Estimated by a model fitted to DFT

1. monoclinic HfO2 in P21/c, nearest-neighbour configuration of substitutional In on the Hf site and Mo occupying one Hf site: surrogate HSE06 energy gain upon In_Hf(-1) + Mo_Hf(-1) → In_Hf–Mo_Hf(-2) -0.17 eV